Estimated by a model fitted to DFT

When Im-3m W(110) on Pnnm RuP2(001) is calculated with ML-predicted r2SCAN+rVV10 (remark: this method failed a lab check: work of separation), the W_sep is 4.02 J/m2.

When the CrO2 (110)/Ti3AlN (110) interface is calculated with ML-predicted r2SCAN+rVV10, the W_sep is 5.32 J/m2.

We ran ML-predicted r2SCAN+rVV10 on Mg (0001) bonded to VSi2 (0001) (C40 type) (remark: this method has passed no lab check, and failed one on pairs that react) and found that its W_sep is 1.95 J/m2.

We ran ML-predicted r2SCAN+rVV10 on Cmcm HfGe2(010) on Fm-3m Ag(100) and found that its W_sep is 2.2 J/m2.

We ran ML-predicted r2SCAN+rVV10 on Al (111) bonded to BaSO4 (100) (baryte type) (remark: this method failed a lab check: a work of adhesion's change between two substrates) and found that its W_sep is 0.62 J/m2.

We ran ML-predicted r2SCAN+rVV10 on the RuO2 (101)/TiO2 (101) [P4_2/mnm] interface (remark: this method failed a lab check: work of separation) and found that its W_sep is 2.98 J/m2.

When the AuSn (10-11)/triclinic HfZrO4 (110) [baddeleyite (110)] interface is calculated with ML-predicted r2SCAN+rVV10 (remark: this method failed a lab check: work of separation), the W_sep is 0.89 J/m2.

We ran ML-predicted r2SCAN+rVV10 on the Ag2SeO4 (001)/MgBr2 (0001) interface and found that its W_sep is 0.25 J/m2.

When the CuAl2 (110)/ZrSiS (001) interface is calculated with ML-predicted r2SCAN+rVV10, the W_sep is 0.79 J/m2.

When the Al2TiO5 (010)/GaF3 (10-14) interface is calculated with ML-predicted r2SCAN+rVV10, the W_sep is 1.78 J/m2.

When the Tl (0001)/HfB2 (10-11) interface is calculated with ML-predicted r2SCAN+rVV10, the W_sep is 1.56 J/m2.

When Fm-3m Cu(111) on P3121 BaZnO2(10-10) is calculated with ML-predicted r2SCAN+rVV10 (remark: this method failed a lab check: work of separation), the W_sep is 1.34 J/m2.